Estimated by a model fitted to DFT

[estimated HSE06] 4H-SiC [P63mc], Sn at a site normally held by Si and interstitial Cu side by side (remark: shallow levels aren't counted): CBM-referenced depth of ε(+1/-1) = 0.5 eV
[ML-HSE06] HfO2 [Pca21], tin atom occupying a hafnium site paired with a Fe_i interstitial: binding energy (positive if they attract) (Sn_Hf(0) + Fe_i(0) → Sn_Hf–Fe_i(0)) = 0.25 eV
[ML-HSE06 hybrid DFT] α-quartz SiO2 [P3221], interstitial K next to interstitial vanadium (V, which isn't a vacancy): binding energy (positive if they attract) (Fermi level at mid-gap) = -0.81 eV
[surrogate HSE06] monoclinic ZrO2, V_O-K_i complex (remark: shallow levels aren't counted): +3/+2 level relative to the VBM = 3.56 eV